Surrogate-model predictions for possibly hypothetical materials (not simulated directly).

crystal, space group, method, remark, result
"CuGaSe2(103) with a BiOF(001) overlayer, lattice match 2", -, ML-r2SCAN+rVV10 with HSE06 band edges, -, E_v(BiOF) - E_v(CuGaSe2) -2.9 eV
Mg8Mn14Pt3, #15, ML-GGA-PBEsol, -, intrinsic resistivity at 300 K 144 μΩ cm
ZrPdPtZn, F-43m, "ML-r2SCAN, quasi-harmonic to first order", -, α_V/3 at room temperature (r2SCAN) 13 ppm/K
GaAs0.4375P0.5625/InAs on GaAs(001), -, ML-HSE06 + SOC, this method failed a lab check, E_c(InAs) - E_c(GaAs0.4375P0.5625) -0.8 eV